Crystal, Functional, Remark, Predicted optical gap E_opt from Tauc extrapolation [eV]
amorphous Al44Hf30H26 oxide, ML-r²SCAN with HSE06's shift, a learned potential made the glass; this method failed a lab check, 5.8
amorphous Zn90La10 oxide, ML-r²SCAN with HSE06's shift, a learned potential made the glass; this method failed a lab check, 2.5
a-Si₂₁.₇Mg₁₅.₅Al₁.₆O₆₁.₂, ML-r²SCAN with HSE06's shift, a learned potential made the glass; this method failed a lab check, 6.0
amorphous Hf57Al23Zr13La7 oxynitride with 17% N, ML-r²SCAN with HSE06's shift, a learned potential made the glass; this method failed a lab check, 4.1
a-Hf₁₂.₅Y₁₁.₇La₁₀.₅Si₅.₇O₃₉.₃N₂₀.₃, ML-r²SCAN with HSE06's shift, a learned potential made the glass; this method failed a lab check, 3.6
amorphous Ag91Ba9 oxide, ML-r²SCAN with HSE06's shift, a learned potential made the glass; this method failed a lab check, 1.8
a-Si₂₁.₆In₉.₄Hf₃.₈O₆₅.₁, ML-r²SCAN with HSE06's shift, a learned potential made the glass; this method failed a lab check, 4.5
a-Si₂₆.₁Ca₄.₆Al₅O₆₄.₃, ML-r²SCAN with HSE06's shift, a learned potential made the glass; this method failed a lab check, 7.0
a-SbSeS (atomic ratio Sb:Se:S = 30:47:23), ML-r²SCAN with HSE06's shift, a learned potential made the glass; this method failed a lab check, 1.3
amorphous S44Se56, ML-r²SCAN with HSE06's shift, a learned potential made the glass; this method failed a lab check, 1.8
boron niobium oxide glass (Nb/(B+Nb) = 0.21), ML-r²SCAN with HSE06's shift, a learned potential made the glass; this method failed a lab check, 4.7
a-Si₃₁.₁Sr₆.₄O₅₀.₇N₁₁.₉, ML-r²SCAN with HSE06's shift, a learned potential made the glass; this method failed a lab check, 5.7
a-Si₂₅.₅B₆.₅Hf₂.₄O₆₅.₆, ML-r²SCAN with HSE06's shift, a learned potential made the glass; this method failed a lab check, 6.9
amorphous Zr39Hf34Al27 oxynitride with 17% N, ML-r²SCAN with HSE06's shift, a learned potential made the glass; this method failed a lab check, 4.0
a-Te₁₉Al₁₀.₉Ti₅.₃O₆₄.₉, ML-r²SCAN with HSE06's shift, a learned potential made the glass; this method failed a lab check, 3.8
a-Nb₂₀.₉La₁₀.₈O₆₈.₄, ML-r²SCAN with HSE06's shift, a learned potential made the glass; this method failed a lab check, 4.5
a-Hf₁₆Ta₁₃.₈La₁.₆O₆₈.₇, ML-r²SCAN with HSE06's shift, a learned potential made the glass; this method failed a lab check, 4.9
a-Si₁₉.₇Zr₁₈.₁O₃₅.₅N₂₆.₇, ML-r²SCAN with HSE06's shift, a learned potential made the glass; this method failed a lab check, 3.6
a-Si₂₆.₈P₃Al₂.₃Y₁.₃O₆₆.₆, ML-r²SCAN with HSE06's shift, a learned potential made the glass; this method failed a lab check, 7.1
a-Si₁₁.₄W₈.₇Ti₈B₂.₈O₆₉.₁, ML-r²SCAN with HSE06's shift, a learned potential made the glass; this method failed a lab check, 4.3
amorphous Sb91Zr9 oxynitride with 36% N, ML-r²SCAN with HSE06's shift, a learned potential made the glass; this method failed a lab check, 2.7
amorphous B76Si24 oxide, ML-r²SCAN with HSE06's shift, a learned potential made the glass; this method failed a lab check, 8.1
a-GeAsTeSe (atomic ratio Ge:As:Te:Se = 13:12:18:57), ML-r²SCAN with HSE06's shift, a learned potential made the glass; this method failed a lab check, 1.3
a-Ta₂₂.₁Pb₁₁.₄O₆₆.₆, ML-r²SCAN with HSE06's shift, a learned potential made the glass; this method failed a lab check, 4.2